| compound | symmetry | system | method | remark | result |
|---|---|---|---|---|---|
| Bi | R3̄m, rhombohedral | dilute-limit Ag incorporation | ML-r²SCAN+rVV10 | - | dissolution energy from the elemental solute 1.1 eV |
| amorphous Fe37Co45Si18 | - | - | ML-r2SCAN meta-GGA | a learned potential made the glass | formation energy per atom -0.1 eV/atom |
| Ca₃In₂O₆ (calcium indium oxide) | R3, rhombohedral | - | ML-r2SCAN meta-GGA | - | high-frequency dielectric constant ε∞ (r2SCAN) 3.8 |
| Sc2Hf3Sb4 | P-3m1 | neutral Hf vacancy, Hf-rich | ML-r2SCAN meta-GGA | - | formation enthalpy 0.7 eV |
| TiMnCo₆ intermetallic | P4/mmm, tetragonal | - | ML-r2SCAN meta-GGA | - | bulk modulus B 176 GPa |
| RhScSe₃ (rhodium scandium selenide) | P2₁/m, monoclinic | (101̄) face | ML-r2SCAN meta-GGA | - | ΔE_H* (r2SCAN) 0.5 eV |
| erbium dihydride/Ga₂AsSb (001) Schottky junction | - | - | ML-r²SCAN with HSE06 band edges | this method failed a lab check; 4f levels left out | n-SBH -0.1 eV |
| P21/c LaTaO4(100) on Pm-3m SrTiO3(110) | - | - | ML-r²SCAN+rVV10 with HSE06 band edges | - | VBO (LaTaO₄ − SrTiO₃) -0.3 eV |